Estimated by a model fitted to DFT

surrogate r2SCAN+rVV10 gives the interface between Zr(0001) and Ca-ended CaTiO3(010) (remark: this method failed a lab check: a work of adhesion's change between two substrates) a work of separation of 1.7 J/m². surrogate r2SCAN+rVV10 gives the BeTe(111)A/CuBr(111)A interface a work of separation of 1.15 J/m². surrogate r2SCAN+rVV10 gives the MgO(100)/AlO2H(100) interface a work of separation of 0.63 J/m². surrogate r2SCAN+rVV10 predicts that I4/mmm NbGa3(112) on Fm-3m Cs2PbCl6(100) (remark: this method failed a lab check: work of separation) has a work of separation of 0.43 J/m². surrogate r2SCAN+rVV10 gives the CrB4(001)/Cu3Au(111) interface a work of separation of 3.69 J/m². surrogate r2SCAN+rVV10 predicts that the WSi2(110)/cubic ZnS(110) interface (remark: this method failed a lab check: work of separation) has a work of separation of 1.21 J/m². surrogate r2SCAN+rVV10 predicts that La(001) on C(0001) (graphite structure) (remark: this method failed its lab check) has a work of separation of 0.88 J/m². surrogate r2SCAN+rVV10 gives the CrCl3(0001)/CaI2(0001) interface a work of separation of 0.18 J/m². surrogate r2SCAN+rVV10 gives the Ir3Si4(100)/Cd(0001) interface a work of separation of 1.77 J/m². surrogate r2SCAN+rVV10 predicts that the YAg(100)/BeSe(100) interface (remark: this method failed a lab check: work of separation) has a work of separation of 2.13 J/m². surrogate r2SCAN+rVV10 predicts that the hexagonal NbN(10-11)/B13C2(0001) interface has a work of separation of 3.88 J/m². surrogate r2SCAN+rVV10 predicts that the Ir2Si(001)/Th(100) interface has a work of separation of 4.29 J/m². surrogate r2SCAN+rVV10 gives the Cu3TaSe4(100)/SrBi2Ta2O9(100) interface a work of separation of 0.63 J/m². surrogate r2SCAN+rVV10 gives the interface between AgMg(110) and rutile-type GeO2(100) (remark: this method failed a lab check: a work of adhesion's change between two substrates) a work of separation of 1.4 J/m². surrogate r2SCAN+rVV10 gives P6/mmm LaGa2(0001) on P63mc MoN(11-20) a work of separation of 2.7 J/m². surrogate r2SCAN+rVV10 predicts that P6/mmm SrAg5(11-21) on P4/mbm Ta3B2(100) has a work of separation of 2.46 J/m².